Estimates, from a fitted model

For each compound: ML-estimated band gap [eV]; ML-estimated mean atomic volume [Å³/atom]; ML-estimated tensile modulus [gigapascals]
calcium terbium cobalt oxide Ca0.6Tb1.4CoO4, 1.8 12.0 184
Pr3Sb5Se12, 0.8 27 49.2
cerium praseodymium oxide Ce0.9Pr0.1O1.9, 3.2 13.6 210
Pnma Na2NClO3, 4.6 15.5 28.8
AsH8N4Cl, 4.9 10.3 22.5
Sr0.6Ba1.4MgB6O12, 6.9 11.2 93
rhombohedral Cs3SmO6H6 (R-3c), 4.9 15.5 28.1
aluminum zirconium phosphide Al0.99Zr0.01P, 2.5 21 119
Zr0.04Ti0.96CoSb, 1.0 17.0 195
AgZr2SbBr11, 2.1 32 17.1
RbTa3Br15Cl, 2.6 32 14.8
AgCrBeHoO6, 1.7 12.3 97
Ge0.06Pb0.94Se0.9S0.1, 0.27 28 64
VFe0.98Ru0.02Sb, 0.45 16.3 154
lithium potassium aluminum oxide Li0.8K0.2AlO2, 7.2 11.1 129
Sr5Sn1.95Ge0.05As6, 0.61 29 65
Rb2GeSrS4, 3.7 28 30.4
KNa0.8Cu1.2NbS4, 2.4 24 30.5
P-43m Cu3TaS2.98Se1.02, 2.6 21 62
CrPO3, 2.8 11.8 119
AlCe3KSe8O32, 3.2 15.1 49.7
BaLa2In1.8Sc0.2O7, 4.1 15.1 152
MnNaBO3, 4.0 11.0 97
intermetallic FeGa2.8Al0.2, 0.40 15.9 173
La3Nb3Fe6Bi4O24, 1.6 13.1 135
HgInZn2CsSe5, 1.9 28 43.5
Lu0.4Sm0.6VO4, 3.6 13.6 134
R-3m Y2Te2S, 1.5 30 64
monoclinic CuY8C32Cl16 (C2/m), 2.3 19.0 32.6
monoclinic Fe3P1.79V0.21O8 (P2_1/c), 2.4 11.5 114
calcium silver aluminum oxide Ca0.2Ag0.8AlO2, 3.6 12.7 122
potassium samarium selenide KSmSe2, 3.0 30 58